ML-r²SCAN with HSE06 band edges gives a P dopant on a C site in alpha-Al4SiC4 (in the growth that favours it most) (remark: further charges may be stable) a formation energy ΔEf with the Fermi level at the center of the bandgap of 1.21 eV.